Estimates from a network trained on simulations for possibly hypothetical materials (not simulated directly):

Calculations on Cl8CsH2Pa [P-1] with ML-r²SCAN+rVV10 yield a hole DOS effective mass of 8.9 m₀.
Calculations on ClHNiO [P63mc] with ML-r²SCAN+U+rVV10 yield a hole DOS effective mass of 3.76 m₀.
Calculations on Se6Ta3Y [Fmmm] with ML-DFT-r2SCAN yield a hole DOS effective mass of 0.91 m₀.
With ML-DFT-r2SCAN, we obtain for Rb3TlF6 [I4/mmm] a hole DOS effective mass of 10.2 m₀.